Values estimated by a neural network

Within ML-DFT-HSE06, BiP3O9·3H2O in P-6 is found to have an electronic permittivity of 2.68.
Within ML-DFT-r2SCAN, tetragonal Rb2TiAl2P4 in #132 is found to have an electronic permittivity of 6.78.
tetragonal Li4Sr3Ge2N6 in #115 was studied in ML-DFT-r2SCAN, where its electronic permittivity by r2SCAN equals 5.06.
Cd3Zn7In4Se15 in P1 was studied in ML-DFT-r2SCAN, where its electronic permittivity by r2SCAN equals 6.94.
Ac2FeGaO6 in P3m1 was studied in ML-DFT-r2SCAN, where its electronic permittivity equals 5.15.
Within ML-r²SCAN+U, trigonal RbLuUNiP2O10 in #164 is found to have an electronic permittivity of 3.25.
monoclinic CsRbTlAlS4 in #5 was studied in ML-DFT-r2SCAN, where its electronic permittivity equals 3.95.
Within ML-DFT-HSE06, monoclinic ordered CaSe0.2S0.8 in #12 is found to have an electronic permittivity of 4.57.
rhombohedral In3MoO6 in #146 was studied in ML-r²SCAN+U and HSE06, where its electronic permittivity equals 4.65.
triclinic calcium fluorotitanate in #2 was studied in ML-DFT-HSE06, where its electronic permittivity equals 2.06.
monoclinic silver bismuth tungstate in #12 was studied in ML-r²SCAN and r²SCAN+rVV10, where its electronic permittivity equals 5.21.
Within ML-DFT-HSE06, rhombohedral InGa3S5 in #155 is found to have an electronic permittivity of 5.76.
Within ML-r²SCAN and HSE06, Be3(VO4)2 in P-1 is found to have an electronic permittivity of 3.58.
monoclinic Ca5Ti2C7 in #15 was studied in ML-DFT-r2SCAN, where its electronic permittivity equals 8.8.
Within ML-HSE06, on the structure from r²SCAN, tetragonal tungsten bronze K2LaTa5O15 is found to have an electronic permittivity in HSE06 of 4.46.
triclinic Mn4O7 in #2 was studied in ML-HSE06, on the structure from r²SCAN, where its electronic permittivity equals 7.17.